By comparison, the ML-estimated bandgap of CsSnSe₆ is 1.58 eV.
By comparison, the ML-estimated bandgap of CsNd₀.₂La₀.₈ZnTe₃ [Cmcm] is 1.92 eV.